Throughout this document, values are a machine-learned model's estimates of what the named functional would produce, not calculations or measurements. Some random noise has been added.

The ML-estimated r2SCAN+rVV10 data give the work of separation for RuO2(100) (rutile structure) coated with Ni(001), with 9.0e14 atoms/cm² of Mn at the boundary (remark: this method has passed no lab check, and failed one on pairs that react) as 3.1 J/m2.
The ML-estimated r2SCAN value of the relaxed separation work for Sn(100) deposited over a sheet density of 3.3e14 S atoms per cm² on Si3N4(0001) (β-silicon nitride structure) (remark: not checked against measurements) is 0.5 J/m².
In this work, the work of separation (relaxed separated slabs minus the joined interface, per unit area, with the impurity on its preferred side) for the Cu3Au(111)/Ni2Si(101) (Co2Si structure) interface with B at 0.12 monolayer coverage (remark: this method has passed no lab check, and failed one on pairs that react) at the ML-estimated r2SCAN+rVV10 level is 3.1 J/m².
When α-silicon nitride-type Si3N4(0001) covered first with C at a dose of 3.9e14 cm^-2 and then with Rh(111) (remark: this method failed its lab check) is treated with ML-estimated r2SCAN+rVV10, the separation energy per unit area (after relaxation, impurity kept on the side that minimizes the energy) is about 2.2 J/m2.
Q: What is the ML-estimated r2SCAN+rVV10 work of adhesion (energy per area to part the interface into relaxed surfaces, leaving the impurity where the energy is lower) for TiAl(101) bonded to Pd-ended PdCoO2(0001) (delafossite structure) with C at 11.7 atoms per nm² in between (remark: this method has passed no lab check, and failed one on pairs that react)? A: 3.82 J/m².
Note that the ML-estimated r2SCAN relaxed interfacial work of separation for Pd2Si(10-11) (Fe2P structure) covered first with 5.9 atoms of O per square nanometre and then with Cu(111) (remark: not checked against measurements) is about 1.5 J/m2.
If you need the relaxed separation work (lower of the values for leaving the impurity on the film or on the substrate) for Pt(001) on SrF2(111) (fluorite structure) with 0.60 ML of Cr where the two meet (remark: not checked against measurements), ML-estimated r2SCAN gives about 0.89 J/m2.
Note on Pt(111) bonded to monoclinic tungsten trioxide-type WO3(001) with an amount of F equivalent to 1/4 ML in between (remark: not checked against measurements): work of separation after relaxation with ML-estimated r2SCAN is about 0.85 J/m².
The ML-estimated r2SCAN result for the relaxed work of separation (cost per unit area of detaching the film, with the impurity on the more favourable face) of Ga(010) on FeSi-type CoSi(001) with S at a coverage of 0.62 ML between them (remark: not checked against measurements) is about 1.28 J/m².
The entry for the Bi(0001)/YOF(0001) (rhombohedral oxyfluoride structure) boundary decorated with B at a dose of 1.1e15 cm^-2 (remark: this method failed a lab check: a work of adhesion's change between two substrates) records the ML-estimated r2SCAN+rVV10 relaxed work of separation (cost per unit area of detaching the film, with the impurity on the more favourable face) as 0.35 J/m2.
Based on ML-estimated r2SCAN, the relaxed work of separation (impurity left on the energetically preferred surface) for a film of TiN(001) on rhombohedral perovskite-type LaAlO3(11-20) with S at a dose of 8.7e14 cm^-2 at the interface (remark: not checked against measurements) is estimated at about 0.2 J/m².
Evaluating the impurity-modified work of separation for the Mo(110)/LaOCl(001) (matlockite structure) junction incorporating O at a coverage of 0.92 ML (remark: this method failed a lab check: a work of adhesion's change between two substrates) with ML-estimated r2SCAN+rVV10 gives 0.58 J/m2.
Within the ML-estimated r2SCAN+rVV10 approximation, the interfacial work of separation for a layer of Sb(0001) on a substrate of Sr-ended cubic perovskite-type SrMoO3(001) with B impurities at 1.1e15 cm⁻² sandwiched between them (remark: this method has passed no lab check, and failed one on pairs that react) takes the value 0.8 J/m².
In this work, the relaxed separation work (lower of the values for leaving the impurity on the film or on the substrate) for Fe(110)/Pd-ended PdCoO2(0001) (delafossite structure) with 13.1 atoms of Cl per square nanometre between film and substrate (remark: not checked against measurements) at the ML-estimated r2SCAN level is 1.9 J/m2.
The work of separation after relaxation that ML-estimated r2SCAN assigns to Ir(111)/Al2O3(01-12) (corundum structure) with 2.1 O atoms per square nanometre between film and substrate (remark: not checked against measurements) is 0.63 J/m².
For Ag(001) in contact with tetragonal zirconia-type ZrO2(101) across an interface containing a sheet density of 2.9e14 Ti atoms per cm² (remark: not checked against measurements), the work of separation at the ML-estimated r2SCAN level of theory is 1.1 J/m².
Entry for the Ag(111)-on-Zr-ended ZrB2(0001) (aluminium diboride structure) interface carrying N at a coverage of 0.22 ML (remark: not checked against measurements): ML-estimated r2SCAN relaxed work of adhesion = 1.98 J/m².
The ML-estimated r2SCAN result for the work of separation of Ni(111) deposited over 9.0 atoms of B per square nanometre on Ta-ended TaN(0001) (tungsten carbide structure) (remark: not checked against measurements) is about 5.3 J/m2.
